Estimates, from a fitted model

Columns: ML-estimated energy gap [eV]; ML-estimated volume per atom [Å³ per atom]
Mn3Dy1.85Sm0.15P4S16 = 2.43, 22
Na3Li2Gd3ZrO9 = 5.49, 12.9
EuCdSiS4 = 2.64, 23
Sb2TeSI2 (Pnma) = 1.48, 32
Fe2Se0.7O2.3 = 1.32, 12.3
CdAg2SnSe4 = 1.05, 27
As0.2P0.8 = 0.28, 20
RbErZnS3 = 3.32, 25
NaZr2V3O12 = 2.96, 15.0
Sr2Si0.6Ge0.4Se4 = 2.47, 28
GaSb0.9Bi0.1 (F-43m) = 0.44, 29
Rb3Mn2Cl9 = 2.21, 27
Sb2SeO2 = 1.48, 18.2
PrGdSe3 = 1.49, 26
InP0.9Sb0.1 = 1.12, 26
Ba2N3Ta = 2.27, 19.9
Nd3Pd2S7 = 1.28, 21
Sb5BrO7 = 2.87, 18.3
ErV0.4P1.6BiO8 = 3.02, 13.0
Zn6Se5I2 = 2.66, 26
I0.92Br0.08 = 1.21, 43
ZrHg2Se2S2 (I4/mmm) = 1.46, 25
MgSb2MoO7 = 3.40, 14.8
Li6PbO5 = 3.44, 9.6